Estimates, from a fitted model

# ML-estimated linear thermal expansion coefficient [×10⁻⁶ K⁻¹]; ML-estimated Debye temperature [K]
Mn3PtO2(BO3)2, 9 443
Lu1.96Yb0.04O3, 7.8 388
selenium tetrafluoride, 36 184
NdCr<sub>0.64</sub>Na<sub>0.36</sub>O<sub>3</sub>, 12 428
RhPt<sub>3</sub>, 9 277
Cr<sub>3</sub>Fe<sub>3</sub>O<sub>15</sub>Y<sub>4</sub>, 8 564
LiTi2Si3, 11 637
MgTa2(H4O3)6, 26 377
VMg<sub>2</sub>N<sub>3</sub> (Fm-3m, no. 225), 7.8 611
Zn<sub>0.7</sub>Rh<sub>0.3</sub>, 15 346
Mo0.6W0.4Te2, 8 165
Zn2O7, 15 389
CuZn<sub>2</sub>O<sub>4</sub>, 9 421
MoBr<sub>6</sub>, 35 128
Ru<sub>3</sub>Si<sub>2</sub> (P6<sub>3</sub>/mmc, no. 194), 10 418
P1.88N0.12ZrC, 9 458
BTe<sub>4</sub>, 19 166
Ir<sub>0.7</sub>Rh<sub>0.3</sub>, 7.1 437
NiSrTl<sub>2</sub>P<sub>6</sub>O<sub>12</sub>, 15 308
Fe<sub>2</sub>Sb<sub>2</sub>O<sub>7</sub> (Fd-3m, no. 227), 6.2 531
Zr<sub>0.3</sub>Sc<sub>0.41</sub>F<sub>3.59</sub>, 16 336
SeW<sub>2</sub>O<sub>8</sub>, 14 279
Ni<sub>3</sub>In<sub>4</sub>, 15 293
Ti<sub>2</sub>MnSrO<sub>6</sub>, 10 534